| compound | symmetry | functional | r2SCAN gap with the coupling [eV] |
|---|---|---|---|
| Ga2Mg2Te5 | No. 164 | ML-r2SCAN + spin-orbit coupling | 0.2 |